Estimates only: a machine-learned model predicted what each named method would give, and no value below is a calculation or measurement. Some random noise has been added.

In this work, the binding energy of the complex for neutral defects (energy cost of separating the pair) for a defect pair of tellurium substituting for oxygen and the molybdenum interstitial in monoclinic HfO2 at the surrogate HSE06 hybrid DFT level is about 0.21 eV.
For the pair binding energy (energy released on pairing) for neutral defects of the H_P-Hfᵢ complex in zinc-blende gallium phosphide (F-43m, cubic), surrogate HSE06 hybrid DFT yields 2.8 eV.
Property: binding energy (positive if they attract) (between neutral defects); system: B incorporated on the In sublattice neighboring Te incorporated on the O sublattice in cubic diindium trioxide; surrogate HSE06 hybrid DFT value: 1.76 eV.
Note on vanadium at an interstitial site adjacent to Zn at an interstitial site in zirconium(IV) silicate (ZrSiO$_4$) (I4$_1$/amd): E$_b$ for neutral pair from neutral constituents (positive if bound) with surrogate HSE06 hybrid DFT is -0.43 eV.
For lanthanum at the germanium position neighboring tungsten at the germanium position in α-quartz germanium(IV) oxide (P3121), the surrogate HSE06 hybrid DFT binding energy (positive if they attract) (between neutral defects) is about 3.3 eV.
With exchange and correlation described by surrogate HSE06 hybrid DFT, the E_bind for neutral defects (positive = bound) for Cd on Be's site next to P on Be's site in wurtzite BeO (P63mc) is 1.5 eV.
For a system consisting of a nearest-neighbor In_{Cu}–Y_{Cu} pair in cuprite Cu2O, the surrogate HSE06 hybrid DFT pair binding energy (neutral defects, energy cost of separating the pair) is 1.0 eV.
With exchange and correlation described by surrogate HSE06 hybrid DFT, the binding energy (positive if bound) for neutral pair from neutral constituents for H on O's site next to interstitial H in rutile GeO2 (P42/mnm) is 1.1 eV.
For the binding energy of the complex for neutral defects (positive means attraction) of the Cu-vacancy pair (Cu$_\text{i}$–V$_\text{Zn}$) in zinc-blende TeZn, surrogate HSE06 hybrid DFT yields about 3.41 eV.
Here the association energy (neutral defects, energy released on pairing) for the P(Zn)–Zr(i) complex in cubic ZnTe (F-43m, no. 216) is given by surrogate HSE06 hybrid DFT as about 2.3 eV.
Here the complex binding energy (positive = bound) for neutral pair from neutral constituents for interstitial B next to interstitial Sc in rhombohedral LaAlO3 (R-3c) is given by surrogate HSE06 hybrid DFT as about 1.6 eV.
Going by surrogate HSE06 hybrid DFT, the binding energy (neutral defects, energy released on pairing) for interstitial Fe next to interstitial O in alpha-SnO (P4/nmm) should be 0.4 eV.
